Surrogate-model predictions for materials that may not exist (not first-principles results):

formula, space group, theory, magnetic moment per atom [μB/atom]
RbCrF5, Pmc21, ML-r²SCAN+U+rVV10, 0.002
Li7CaGe10Al12, Amm2, ML-DFT-r2SCAN, 0.000
SnNi8VBa3Ge3O24, #9, ML-r²SCAN+U, 0.119
AlCuAu2, Cmmm, ML-DFT-r2SCAN, 0.000